Estimates for ideal, clean interfaces

According to ML-r2SCAN+rVV10, hexagonal BaAg5 (11-21) deposited on hexagonal Ti (10-10) has a W_sep of 2.38 J m-2.

According to ML-r2SCAN+rVV10, Pm-3m YPd3(111) on P-31c Ti3O(0001) has a W_sep of 4.26 J m-2.

According to ML-r2SCAN+rVV10, cubic HfMo2 (100) deposited on cubic Mo3Ge (100) has a W_sep of 5.15 J m-2.

According to ML-r2SCAN+rVV10, TaN (11-20) [P-6m2] deposited on cubic Nb3Sn (111) has a W_sep of 3.71 J m-2.

At the ML-r2SCAN+rVV10 level, tetragonal Sn (110) deposited on hexagonal Li3P (0001) (remark: this method failed a lab check: work of separation) shows a W_sep of 0.73 J m-2.

According to ML-r2SCAN+rVV10, cubic TmAu (110) deposited on cubic AcH2 (110) has a W_sep of 1.58 J m-2.

At the ML-r2SCAN+rVV10 level, cubic RuAl (111) deposited on orthorhombic ZrGe2 (021) shows a W_sep of 4.17 J m-2.

According to ML-r2SCAN+rVV10, cubic ZrMo2 (100) deposited on orthorhombic CuTe (001) has a W_sep of 2.56 J m-2.

At the ML-r2SCAN+rVV10 level, P63mc Ru7B3(10-10) on P63mc CdS(11-20) (remark: this method failed a lab check: work of separation) shows a W_sep of 1.74 J m-2.

At the ML-r2SCAN+rVV10 level, Fd-3m LaNi2(110) on P-4m2 InGaSb2(112) [zincblende (110)] (remark: this method failed a lab check: work of separation) shows a W_sep of 2.27 J m-2.

According to ML-r2SCAN+rVV10, a film of Cu (111) on CrB-structured TaB (111) (remark: this method has passed no lab check, and failed one on pairs that react) has a W_sep of 3.65 J m-2.

According to ML-r2SCAN+rVV10, cubic NdB6 (111) deposited on orthorhombic Pd2B (101) has a W_sep of 2.17 J m-2.

According to ML-r2SCAN+rVV10, hexagonal Li3P (10-10) deposited on orthorhombic AgCuS (010) has a W_sep of 0.61 J m-2.

According to ML-r2SCAN+rVV10, F-43m ScPtSb(110) on P-4m2 AlInP2(112) [zincblende (110)] has a W_sep of 1.35 J m-2.

At the ML-r2SCAN+rVV10 level, W (100) [Im-3m] deposited on cubic SnTe (100) (remark: this method failed a lab check: work of separation) shows a W_sep of 3 J m-2.

At the ML-r2SCAN+rVV10 level, cubic ZnSe2 (100) deposited on tetragonal SrTiN2 (001) shows a W_sep of 0.65 J m-2.